## Re [P63/mmc], dilute Cu solute
ML-DFT-r2SCAN results
solution enthalpy referenced to the pure solute element: 0.7 eV

## monoclinic SrMgP3O2N5 [P2_1/c, monoclinic], Cs_Mg defect
ML-r2SCAN with HSE06 band edges results
remark: further charges may be stable
(+1/0) charge transition level above the VBM: 0.8 eV

## orthorhombic nickel metasilicate [Pmma, orthorhombic], V_O× defect, oxygen chemical potential at its upper limit
ML-r2SCAN+rVV10 results
E_f: 5.3 eV

## orthorhombic CaTl10Rh2 (1 1 1) surface [Fmmm, orthorhombic]
ML-DFT-r2SCAN results
work function Φ: 3.6 eV

## chalcopyrite ZnSnSb2 (110)/tetragonal Sr2TiO4 (001) heterostructure
ML-r2SCAN+rVV10 with HSE06 band edges results
VBO (ZnSnSb2 − Sr2TiO4): 2.8 eV

## trigonal Sc3PaC2S2 [P3m1, trigonal]
ML-DFT-r2SCAN results
K0: 132 GPa

## rhombohedral Sb2YCuO6 [R3, rhombohedral]
ML-DFT-HSE06 results
estimated bandgap: 2.1 eV

## tetragonal Cd2SnGeP4 [I-4, tetragonal], Ge_Sn–Sn_Ge double antisite, charge: 0
ML-DFT-r2SCAN results
formation energy of a close antisite pair: 0.0 eV

## rhombohedral BaAg2Pt [R3m, rhombohedral]
ML-DFT-r2SCAN results
K0: 59 GPa

## Hg3Se2Cl2 (100) [I2_13] with a cubic PtAl (100) overlayer
ML-r2SCAN+rVV10 with HSE06 band edges results
remark: this method failed a lab check
Ec − EF at the interface: 0.6 eV

## monoclinic LiSiS2 (1 0 0) surface [P2/c, monoclinic]
ML-DFT-r2SCAN results
ionization potential: 5.1 eV

## Pd6RuMg [P4/mmm], (001) surface
ML-DFT-r2SCAN results
work function Φ: 4.6 eV